YZn/AlGaN2(0001) Schottky contact; ML-r2SCAN with HSE06 band edges (remark: this method failed a lab check); barrier height ΦBn 1.10 eV
LaIr5/GaAs(001) Schottky contact; ML-r2SCAN with HSE06 band edges (remark: this method failed a lab check); barrier height ΦBn 0.51 eV
LaB6 on AlGaSb2(110); ML-r2SCAN with HSE06 band edges (remark: this method failed a lab check); barrier height ΦBn 0.46 eV
Mg2La on CdTe(001); ML-r2SCAN with HSE06 band edges (remark: this method failed a lab check); barrier height ΦBn -0.08 eV
YSi/AlGaN2(000-1) Schottky contact; ML-r2SCAN with HSE06 band edges (remark: this method failed a lab check); barrier height ΦBn 1.85 eV
ZrIr3 on 4H-SiC(000-1); ML-r2SCAN with HSE06 band edges (remark: this method failed a lab check); barrier height ΦBn 1.26 eV
ZrNi2Ga/AlGaN2(10-10) Schottky contact; ML-r2SCAN with HSE06 band edges (remark: this method failed a lab check); barrier height ΦBn 1.76 eV
Ti3Ir/Ge(110) Schottky contact; ML-r2SCAN with HSE06 band edges (remark: this method failed a lab check); barrier height ΦBn 0.50 eV
VPd2/3C-SiC(110) Schottky contact; ML-r2SCAN with HSE06 band edges (remark: this method failed a lab check); barrier height ΦBn 0.59 eV
Pt2Ge/4H-SiC(000-1) Schottky contact; ML-r2SCAN with HSE06 band edges (remark: this method failed a lab check); barrier height ΦBn 1.03 eV
Hf5Ge3/ZnO(000-1) Schottky contact; ML-r2SCAN with HSE06 band edges (remark: this method failed a lab check); barrier height ΦBn 0.10 eV
Pt2Si/SiGe(110) Schottky contact; ML-r2SCAN with HSE06 band edges (remark: this method failed a lab check); barrier height ΦBn 0.82 eV
Hf3Ge2/Si(001) Schottky contact, with As segregation; ML-r2SCAN with HSE06 band edges (remark: this method failed a lab check); barrier height ΦBn 0.21 eV
α-FeSi2/InAlP2(110) Schottky contact; ML-r2SCAN with HSE06 band edges (remark: this method failed a lab check); barrier height ΦBn 1.00 eV
Mg2La/O-terminated diamond(111) Schottky contact; ML-r2SCAN with HSE06 band edges (remark: this method failed a lab check); barrier height ΦBn 4.23 eV
La on GaN(0001); ML-r2SCAN with HSE06 band edges (remark: this method failed a lab check); barrier height ΦBn 0.54 eV
NiGa/ZnO(0001) Schottky contact; ML-r2SCAN with HSE06 band edges (remark: this method failed a lab check); barrier height ΦBn 0.20 eV
HfSn on InP(001); ML-r2SCAN with HSE06 band edges (remark: this method failed a lab check); barrier height ΦBn 0.28 eV
VCo2Ga on N-terminated diamond(110); ML-r2SCAN with HSE06 band edges (remark: this method failed a lab check); barrier height ΦBn 2.46 eV
YB12/InAlAs2(110) Schottky contact; ML-r2SCAN with HSE06 band edges (remark: this method failed a lab check); barrier height ΦBn 0.37 eV
VCoSi/BP(001) Schottky contact; ML-r2SCAN with HSE06 band edges (remark: this method failed a lab check); barrier height ΦBn 1.19 eV
Ti3Rh5/ZnO(0001) Schottky contact; ML-r2SCAN with HSE06 band edges (remark: this method failed a lab check); barrier height ΦBn -0.66 eV
ZrGa2/ZnO(000-1) Schottky contact; ML-r2SCAN with HSE06 band edges (remark: this method failed a lab check); barrier height ΦBn 0.14 eV
TaMoN on InGaAs2(001); ML-r2SCAN with HSE06 band edges (remark: this method failed a lab check); barrier height ΦBn -0.11 eV
VB2 on ZnTe(001); ML-r2SCAN with HSE06 band edges (remark: this method failed a lab check); barrier height ΦBn 1.28 eV
RuAl/AlN(0001) Schottky contact; ML-r2SCAN with HSE06 band edges (remark: this method failed a lab check); barrier height ΦBn 2.88 eV
Co2P/ZnO(000-1) Schottky contact; ML-r2SCAN with HSE06 band edges (remark: this method failed a lab check); barrier height ΦBn -0.03 eV
PtSn on H-terminated diamond(111); ML-r2SCAN with HSE06 band edges (remark: this method failed a lab check); barrier height ΦBn 4.80 eV
TiAl/Ge(110) Schottky contact; ML-r2SCAN with HSE06 band edges (remark: this method failed a lab check); barrier height ΦBn 0.45 eV
Ni2Ga3/β-Ga2O3(-201) Schottky contact; ML-r2SCAN with HSE06 band edges (remark: this method failed a lab check); barrier height ΦBn 0.54 eV
VSi2/ZnSe(110) Schottky contact; ML-r2SCAN with HSE06 band edges (remark: this method failed a lab check); barrier height ΦBn 0.95 eV
PtGe/SiGe(001) Schottky contact; ML-r2SCAN with HSE06 band edges (remark: this method failed a lab check); barrier height ΦBn 0.86 eV